# Learned estimates of DFT results for known or invented materials (not first-principles results)

Within ML-r2SCAN+rVV10, cubic K2Pt (110) on cubic ErAuSn (100) (remark: this method failed a lab check) is found to have a work per unit area to separate the interface into two free surfaces of 1.34 J m-2.
Within ML-r2SCAN+rVV10, P63/mmc Ti2AlC(0001) on P-3m1 Sc2C(0001) (remark: this method failed a lab check) is found to have a work per unit area to separate the interface into two free surfaces of 3.31 J m-2.
hexagonal HfB2 (0001) on wolframite-type InNbO4 (010) was studied in ML-r2SCAN+rVV10 (remark: this method failed a lab check), where its work per unit area to separate the interface into two free surfaces equals 3.43 J m-2.
tetragonal NbP (001) on cubic ZnTe (110), fit 2 was studied in ML-r2SCAN+rVV10 (remark: this method failed a lab check), where its work per unit area to separate the interface into two free surfaces equals 2.12 J m-2.
cubic Nb3Sn (100) on SiO2 (001) [P41212] was studied in ML-r2SCAN+rVV10 (remark: this method failed a lab check), where its work per unit area to separate the interface into two free surfaces equals 2.64 J m-2.
cubic CaTe (100) on InSe (0001) [P63/mmc] was studied in ML-r2SCAN+rVV10 (remark: this method failed a lab check), where its work per unit area to separate the interface into two free surfaces equals 0.25 J m-2.
R-3m Ge4As2Te7(0001) on I-42d AgGaTe2(103) was studied in ML-r2SCAN+rVV10 (remark: this method failed a lab check), where its work per unit area to separate the interface into two free surfaces equals 0.24 J m-2.
Within ML-r2SCAN+rVV10, tetragonal W2B (101) on monoclinic BiVO4 (110), fit 3 (remark: this method failed a lab check) is found to have a work per unit area to separate the interface into two free surfaces of 2.19 J m-2.